# Learned estimates of DFT results for known or invented materials

According to ML-r2SCAN, Ti2IrAuAl2 (P-6m2) has a resistivity times mean free path along best axis of 15.1 ×10⁻¹⁶ Ω m².

At the ML-r2SCAN level, Sc3Hf4La (Pmm2) shows a resistivity times mean free path along best axis of 12.9 ×10⁻¹⁶ Ω m².

At the ML-r2SCAN level, MgFe6SbAs3 (P-6m2) shows a resistivity times mean free path along best axis of 26.7 ×10⁻¹⁶ Ω m².

According to ML-r2SCAN, Y5ZnCuAu (R3m) has a resistivity times mean free path along best axis of 28.5 ×10⁻¹⁶ Ω m².

According to ML-r2SCAN, SrCa3Mg2Ga6Ir8 (P31m) has a resistivity times mean free path along best axis of 16.9 ×10⁻¹⁶ Ω m².

At the ML-r2SCAN level, AgCuAl2 (P2/m) shows a resistivity times mean free path along best axis of 10.8 ×10⁻¹⁶ Ω m².

At the ML-r2SCAN level, Sr3Mn7Ga4 (C2/m) shows a resistivity times mean free path along best axis of 24.1 ×10⁻¹⁶ Ω m².

According to ML-r2SCAN+rVV10, Sr8As2P3 (Cmmm) has a resistivity times mean free path along best axis of 72 ×10⁻¹⁶ Ω m².

According to ML-r2SCAN, FePt2O6 (P-31m) has a resistivity times mean free path along best axis of 36.0 ×10⁻¹⁶ Ω m².

At the ML-r2SCAN level, Zr2Ni3Ge (P63/mmc) shows a resistivity times mean free path along best axis of 14.6 ×10⁻¹⁶ Ω m².

According to ML-r2SCAN, Li2Y13Ga48Pd11 (Pmmn) has a resistivity times mean free path along best axis of 17.9 ×10⁻¹⁶ Ω m².

According to ML-r2SCAN, La2Zn12Sn5Ge15Ru2 (P6322) has a resistivity times mean free path along best axis of 37.0 ×10⁻¹⁶ Ω m².

According to ML-r2SCAN, Sr2LaNi9 (R-3m) has a resistivity times mean free path along best axis of 17.8 ×10⁻¹⁶ Ω m².

According to ML-r2SCAN, Ni4Zn5 (I4/mmm) has a resistivity times mean free path along best axis of 9.0 ×10⁻¹⁶ Ω m².

At the ML-r2SCAN level, BaMg4Zn (Pmma) shows a resistivity times mean free path along best axis of 15.4 ×10⁻¹⁶ Ω m².

According to ML-r2SCAN, Zn8Cu6Sb3Pd2Rh9 (I-4m2) has a resistivity times mean free path along best axis of 12.8 ×10⁻¹⁶ Ω m².

According to ML-r2SCAN, Sr2Zn4AlSi3 (P-4m2) has a resistivity times mean free path along best axis of 17.9 ×10⁻¹⁶ Ω m².

At the ML-r2SCAN level, ScCaPd2Ga2 (P-3m1) shows a resistivity times mean free path along best axis of 10.4 ×10⁻¹⁶ Ω m².

At the ML-r2SCAN+rVV10 level, K2USiS4 (P2/m) shows a resistivity times mean free path along best axis of 54.0 ×10⁻¹⁶ Ω m².

According to ML-r2SCAN+rVV10, Sr2InP (P21/m) has a resistivity times mean free path along best axis of 32.6 ×10⁻¹⁶ Ω m².

At the ML-r2SCAN level, HoSiAg (P-62m) shows a resistivity times mean free path along best axis of 62.4 ×10⁻¹⁶ Ω m².

At the ML-r2SCAN level, La4Ir3Ag (R-3m) shows a resistivity times mean free path along best axis of 18.2 ×10⁻¹⁶ Ω m².

At the ML-r2SCAN level, Ho4Mg10Ga21 (C2/m) shows a resistivity times mean free path along best axis of 17.9 ×10⁻¹⁶ Ω m².

At the ML-r2SCAN level, V6Ge2Si (P-62m) shows a resistivity times mean free path along best axis of 20.2 ×10⁻¹⁶ Ω m².

At the ML-r2SCAN level, CaAuSn (P63mc) shows a resistivity times mean free path along best axis of 17.3 ×10⁻¹⁶ Ω m².

At the ML-r2SCAN level, ScLa4Mg5 (P4/mmm) shows a resistivity times mean free path along best axis of 20.6 ×10⁻¹⁶ Ω m².

At the ML-r2SCAN level, Hf2AlGe2 (C2/m) shows a resistivity times mean free path along best axis of 20.5 ×10⁻¹⁶ Ω m².

According to ML-r2SCAN, Zr3Sc2ZnAl3 (P-62m) has a resistivity times mean free path along best axis of 11.6 ×10⁻¹⁶ Ω m².

According to ML-r2SCAN, Y9Mg3Mn4Ag12Pd2 (Pmma) has a resistivity times mean free path along best axis of 18.1 ×10⁻¹⁶ Ω m².

According to ML-r2SCAN, GeSi5Pd4 (P4/mmm) has a resistivity times mean free path along best axis of 12.0 ×10⁻¹⁶ Ω m².

At the ML-r2SCAN+rVV10 level, Y2B (R-3m) shows a resistivity times mean free path along best axis of 18.1 ×10⁻¹⁶ Ω m².

According to ML-r2SCAN, ZrNiY2 (P4/mmm) has a resistivity times mean free path along best axis of 11.4 ×10⁻¹⁶ Ω m².